{"compound": "triclinic NCs4Mg4(NCs3)(PO4)3", "space_group": "P-1", "method": "ML-r²SCAN", "electron effective mass [m_e]": 0.5}
{"compound": "Ge6PbO14", "space_group": "Pc", "method": "ML-r2SCAN, without spin-orbit coupling, over all directions", "electron effective mass [m_e]": 0.3}
{"compound": "triclinic K2Sb2O3(O2)4·3H2O", "space_group": "P-1", "method": "ML-r²SCAN", "electron effective mass [m_e]": 13}
{"compound": "hexagonal PtAs2O7", "space_group": "P63/m", "method": "ML-r²SCAN", "electron effective mass [m_e]": 1.3}